Neural-network predictions for real and hypothetical materials (not simulated directly).

| Crystal | Symmetry | Method | Remark | Result |
|---|---|---|---|---|
| LiY₂Tl₃Ag₂Br₁₂ | R3, rhombohedral | ML-HSE06 | - | estimated E_gap 4.28 eV |
| a-(TiO₂)₀.₄₂₉(Nb₂O₅)₀.₁₉(ZrO₂)₀.₂₅(SiO₂)₀.₁₃₁ | - | ML-r2SCAN with HSE06's shift | a learned potential made the glass; this method failed a lab check | estimated optical band gap (Tauc) 4.21 eV |
| Nb₄CTe₅ | C2/m, monoclinic | ML-r²SCAN | - | Drude plasma energy ħΩ_p 2.16 eV |
| CrSi₂O₇ | C2, monoclinic | ML-r²SCAN | - | estimated E_gap 2.58 eV |